Estimates, from a fitted model

# ML-estimated thermal conductivity [W/(m K)]; ML-estimated highest phonon frequency [cm⁻¹]; ML-estimated elastic modulus [GPa]; ML-estimated modulus of compression [GPa]; ML-estimated heat of formation [eV/atom]
YbMg2Si2 = 5.2 352 100 64 -0.44
Ca2PSbCd = 1.42 284 72 47.6 -0.9
HfIn = 26.0 168 150 101 -0.30
barium platinate (BaPtO3) = 4.04 617 90 90 -1.8
Ba$_{0.1}$Ca$_{0.9}$SnS$_{3}$ (Pnma) = 1.00 349 72 60 -1.3
PtBiSCl2 = 1.39 396 41 44.6 -0.65
KB$_{5}$S$_{8}$ = 3.95 946 32 20.3 -0.65
Yb$_{3}$Ga$_{5}$O$_{12}$ = 5.9 772 220 179 -2.9
Cr$_{4}$P$_{3}$ = 5.8 439 230 128 -0.53
GaPO$_{3}$ (P$\bar{3}$) = 6.3 1044 69 45.4 -2.2
Si(Mo$_{3}$S$_{4}$)$_{2}$ = 2.64 530 90 86 -0.76
NaAlS$_{2}$ = 3.18 479 40 34.1 -1.5
MnBr = 2.43 216 31 23.1 -0.8
KFeHSO$_{5}$ = 1.84 2236 59 43.0 -1.7
NbNiS = 5.2 374 190 157 -0.78
Sc$_{1.87}$Yb$_{0.13}$Si$_{2}$O$_{7}$ = 7.2 1117 220 176 -3.5
CeFe4Bi12 = 1.27 181 70 63 -0.04
Zn$_{0.71}$Be$_{0.29}$Se = 5.2 493 90 72 -0.9
RbLiSb = 1.21 380 27 19.2 -0.61
AgCsSe = 0.59 155 27 21.5 -0.8
Co4Gd3Ge13 = 13.4 297 140 104 -0.45
Nb$_{4}$Cu$_{0.192}$Mg$_{0.008}$SiSb$_{2}$ (I4/mcm) = 9.2 408 200 142 -0.48
Pr$_{0.25}$Nd$_{0.75}$Cu$_{1.06}$As$_{2}$ = 10.9 223 100 88 -0.9
TbCuSeS = 1.36 297 80 70 -1.5